Output of a DFT surrogate for possibly hypothetical materials (not simulated directly)

| compound | space group | method | surface energy per unit area [J/m^2] |
|---|---|---|---|
| Al16Rh7Zr6 (111) | Fm-3m, cubic | ML-DFT (PBEsol) | 1.96 |